Estimated by a model fitted to DFT

formula	method	remark	work of separation [J/m²]
cubic GaN(110) with a Rh(111) overlayer	ML-estimated r2SCAN+rVV10	this method failed a lab check: work of separation	2.5
ZnAs(100) with a LaTe(100) overlayer	ML-estimated r2SCAN+rVV10	this method failed a lab check: work of separation	1.14
LuMg(100) with a V3Si(100) overlayer	ML-estimated r2SCAN+rVV10	-	3.11
Pd3P2S8(0001) with a NbAs(101) overlayer	ML-estimated r2SCAN+rVV10	this method failed a lab check: work of separation	1.73
CoSn2(100) with a Pd7Se4(110) overlayer	ML-estimated r2SCAN+rVV10	-	2.33
TiP2S6(100) with a MgGeP2(100) overlayer	ML-estimated r2SCAN+rVV10	-	0.58
RuAl(110) with a Zr5Ge3(10-10) overlayer	ML-estimated r2SCAN+rVV10	-	4.02
NbIr(100) with a ZrIr3(110) overlayer	ML-estimated r2SCAN+rVV10	-	7.29